These notes report only estimates from a machine-learned model of what the named methods would give, not calculations or measurements. Some random noise has been added.

This section concerns the TiAl(101)/rutile-type IrO2(100) interface after the addition of 4.2 atoms of H per square nanometre (remark: not checked against measurements), whose relaxed interfacial work of separation in ML-estimated r2SCAN is 4.6 J/m².
With ML-estimated r2SCAN, the work of separation (relaxed separated slabs minus the joined interface, per unit area, with the impurity on its preferred side) for the Ag(111)/ζ-Fe2N-type W2C(101) interface after the addition of Mn at a coverage of 1/2 ML (remark: not checked against measurements) is 2.2 J/m2.
Property: relaxed interfacial work of separation; system: the CuZn(110)/TaN(001) (rock salt structure) junction incorporating H at 5.2 atoms per nm² (remark: this method has passed no lab check, and failed one on pairs that react); ML-estimated r2SCAN+rVV10 value: 1.98 J/m2.
The short answer is that the ML-estimated r2SCAN work of separation (relaxed separated slabs minus the joined interface, per unit area, with the impurity on its preferred side) for Co(0001) on fluorite-type CaF2(111) with Mn impurities at 9.2e14 cm⁻² trapped beneath the film (remark: not checked against measurements) is about 0.5 J/m2.
ML-estimated r2SCAN+rVV10 puts the relaxed work of separation for Cr(110) deposited over Mn at 13.5 atoms per nm² on N-ended tungsten carbide-type TaN(0001) (remark: this method has passed no lab check, and failed one on pairs that react) at 5.0 J/m².
Entry for the Cu(111)/LiF(110) (rock salt structure) junction incorporating F at 12.5 atoms per nm² (remark: this method failed a lab check: a work of adhesion's change between two substrates): ML-estimated r2SCAN+rVV10 impurity-modified work of separation = 0.93 J/m².
